| crystal | space group | case | theory | remark | result |
|---|---|---|---|---|---|
| PaAsSe | P2/m | neutral Se vacancy defect (VSe), selenium-rich environment | ML-r2SCAN | - | defect formation energy 3.45 eV |
| amorphous SiSe2 on GaN | - | - | ML-r²SCAN with hybrid band edges | a learned potential made the glass; this method failed a lab check | conduction-band offset (SiSe₂ minus GaN) 1.77 eV |
| Hf3Fe2Pd | P4/mmm | (100) surface | ML-r2SCAN | - | work function Φ 3.91 eV |
| Be₃MgNb₂S₉ | P3̄m1 | at T = 300 K | ML-r2SCAN | - | phonon thermal conductivity of the isotopically pure crystal 6.2 W/mK |
| Sc₂ZnO₄ | C2/m | neutral Sc vacancy defect (VSc), scandium-rich environment | ML-r2SCAN | - | defect formation energy 12.85 eV |
| I41/a SrMoO4(101) on Fm-3m Li2O(111) | - | - | ML-r²SCAN+rVV10 with HSE06 band edges | - | valence-band offset (SrMoO₄ minus Li₂O) -1.78 eV |
| Hf2MnCu3 | R-3m | (10-11) surface | ML-r2SCAN | - | surface formation energy 2.04 J/m2 |
| NaMg2IrH8 | P-3m1 | - | ML-r2SCAN | - | valence-band hole effective mass 1.24 m_e |
| MgBeSe₂ | P4̄m2 | (112) slab, from the bulk band edges | ML-HSE06 | - | E_vac − E_VBM 6.46 eV |
| RbKS₅ | Cm | - | ML-r²SCAN+rVV10 | - | electron band mass 1.25 m_e |
| Y₂PtSn₃ | P6̄2m | (101̄0) slab | ML-r²SCAN+rVV10 | - | surface formation energy 0.93 J/m2 |
| AlGaAs₂ channel with an a-Ta₀.₅Y₀.₅O₁.₇₁N₀.₁₉ dielectric | - | - | ML-r²SCAN with hybrid band edges | a learned potential made the glass; this method failed a lab check | conduction-band offset (Ta₀.₅Y₀.₅O₁.₇₁N₀.₁₉ minus AlGaAs₂) 0.75 eV |
| LiCeFeO4 | Imma | (112) surface | ML-r²SCAN+U | - | E_vac − E_VBM 5.49 eV |
| ScNi4Sn | F-43m | (110) surface | ML-r2SCAN | - | work function Φ 4.14 eV |
| Ca₂N/single-layer phosphorene junction | - | - | ML-r²SCAN+rVV10 | - | work of separation without relaxation 1.83 J/m2 |
| SrSnIrO₆ | P3̄1c | at T = 300 K | ML-r2SCAN | - | phonon thermal conductivity of the isotopically pure crystal 5.7 W/mK |
| CaBAsO₅ | P2₁3 | - | ML-r²SCANh | - | high-frequency dielectric constant 2.79 |
| LaC₆ | Pm3̄m | (111) slab | ML-r2SCAN | - | Ead of O using r²SCAN -0.78 eV |
| Cs3BiSe3 | Pnma | - | ML-r²SCAN+rVV10 | - | mean κ_lat at 300 K with no phonon–isotope scattering (r2SCAN phonon BTE) 0.286 W/mK |
| Na₆SiPd₃Se₆S₂ | R3 | (112̄0) slab, from the bulk band edges | ML-HSE06 | - | E_vac − E_VBM 4.60 eV |
| Sc₄Cu₃Zn | P4̄2₁m | - | ML-r2SCAN | - | ħω_p (r²SCAN) 4.14 eV |
| La3Al3Ni3Mo4N5 | R3m | (11-20) surface | an ML model of the study of adsorption in HSE06 (starting from r²SCAN's structures) | - | energy of adsorption of CO from the Heyd–Scuseria–Ernzerhof (HSE06) functional -2.28 eV |
| GaN channel with an a-Si₀.₆V₀.₄O₂.₂ dielectric | - | - | ML-r²SCAN with hybrid band edges | a learned potential made the glass; this method failed a lab check | conduction-band offset (Si₀.₆V₀.₄O₂.₂ minus GaN) 1.54 eV |
| YCuWRu3 | P63mc | - | ML-r2SCAN | - | E_form -0.11 eV/atom |